cobalt nickel platinum nitride (CoNi2PtN) (space group #123), neutral vacancy on the N sublattice by ML-r²SCAN => change in total cell magnetization due to one vacancy 0.248 μB
Pt10W17N29 (space group Pm), neutral N vacancy by ML-r²SCAN => change in total cell magnetization due to one vacancy 0.000 μB
Ti3InCN (space group #164), neutral vacancy on the N sublattice by ML-r²SCAN => change in total cell magnetization due to one vacancy 0.001 μB
intermetallic Hf22Al7Cr2Co7 (space group #15), neutral vacancy on the Hf sublattice by ML-r²SCAN => change in total cell magnetization due to one vacancy 0.083 μB
nickel rhodium antimonide (NiRhSb6) (space group #12), neutral vacancy on the Ni sublattice by ML-r²SCAN => change in total cell magnetization due to one vacancy 0.003 μB
lanthanum sodium nitride (La3NaN) (space group #62), neutral vacancy on the N sublattice by ML-r²SCAN => change in total cell magnetization due to one vacancy 0.003 μB
Se2O3 (space group #15), neutral vacancy on the Se sublattice by ML-r2SCAN+U => change in total cell magnetization due to one vacancy 0.026 μB
scandium silver antimonide (Sc3Ag3Sb4) (space group #220), neutral vacancy on the Sc sublattice by ML-r2SCAN+rVV10 => change in total cell magnetization due to one vacancy 0.002 μB
Y2Si2O7 (space group Fd-3m), neutral O vacancy by ML-r²SCAN => change in total cell magnetization due to one vacancy 0.003 μB
Ta4FeSb3Pd4 (space group #8), neutral vacancy on the Pd sublattice by ML-r²SCAN => change in total cell magnetization due to one vacancy 0.008 μB
palladium platinum thallium oxide (PdPt3Tl4O14) (space group #166), neutral vacancy on the O sublattice by ML-GGA-PBEsol => change in total cell magnetization due to one vacancy -0.006 μB
magnesium vanadium carbide (Mg3VC4) (space group #65), neutral vacancy on the C sublattice by ML-r²SCAN => change in total cell magnetization due to one vacancy 0.015 μB
VTe2O6 (space group #136), neutral vacancy on the vanadium sublattice by ML-r²SCAN => change in total cell magnetization due to one vacancy 0.071 μB
La14CrO24 (space group P1), neutral O vacancy by ML-r²SCAN => change in total cell magnetization due to one vacancy 1.893 μB
Rb4NaLiNb2Te8 (space group Fddd), neutral Li vacancy by ML-r2SCAN+rVV10 => change in total cell magnetization due to one vacancy 0.245 μB
magnesium zirconium nitride (Mg3Zr4N8) (space group #166), neutral vacancy on the N sublattice by ML-r²SCAN => change in total cell magnetization due to one vacancy -0.019 μB
ScMg3Ag2 (space group P6/mmm), neutral Mg vacancy by ML-r²SCAN => change in total cell magnetization due to one vacancy -0.001 μB
beryllium vanadium phosphide (Be2VP3) (space group #36), neutral vacancy on the P sublattice by ML-r²SCAN => change in total cell magnetization due to one vacancy 0.995 μB
cesium copper vanadium selenide (Cs2CuVSe4) (space group #70), neutral vacancy on the Cu sublattice by ML-r2SCAN+rVV10 => change in total cell magnetization due to one vacancy -0.001 μB
neptunium gallium telluride (Np2GaTe) (space group #63), neutral vacancy on the Ga sublattice by ML-r²SCAN => change in total cell magnetization due to one vacancy 0.759 μB
Hg4TeS3 (space group #31), neutral vacancy on the Hg sublattice by ML-r²SCAN => change in total cell magnetization due to one vacancy 0.000 μB
Nb2Y (space group P-31m), neutral Y vacancy by ML-r²SCAN => change in total cell magnetization due to one vacancy 0.001 μB
PAg2Al (space group Fm-3m), neutral Al vacancy by ML-r²SCAN => change in total cell magnetization due to one vacancy -0.001 μB
lutetium yttrium nitride (Lu2YN3) (space group #164), neutral vacancy on the N sublattice by ML-r²SCAN => change in total cell magnetization due to one vacancy -0.001 μB